Machine-learning estimates, not calculations

compound, theory, remark, result
HoHg (111)/WSi2 (110), ML-estimated r2SCAN+rVV10, -, separation work 2.86 J/m2
P63/mmc Re(0001) on Fd-3m YNi2(111), ML-estimated r2SCAN+rVV10, -, separation work 3.65 J/m2
MnIr (112)/SnTe (110), ML-estimated r2SCAN+rVV10, this method failed a lab check: work of separation, separation work 2.18 J/m2
Mg(0001) on Ta2Si(101) (CuAl2 structure), ML-estimated r2SCAN+rVV10, "this method has passed no lab check, and failed one on pairs that react", ideal work of separation (W_sep) 2.22 J/m2
P6/mmm YB2(11-20) on P21/c La2Si2O7(011), ML-estimated r2SCAN+rVV10, this method failed a lab check: work of separation, separation work 1.78 J/m2
Zr2Ni (101)/NiTe2 (0001), ML-estimated r2SCAN+rVV10, -, separation work 2.68 J/m2
Ge (110)/KNO3 (11-20), ML-estimated r2SCAN+rVV10, -, separation work 0.3 J/m2
W(110) on Ga2O3(11−20) (corundum structure), ML-estimated r2SCAN+rVV10, this method failed a lab check: a work of adhesion's change between two substrates, ideal work of separation (W_sep) 2.59 J/m2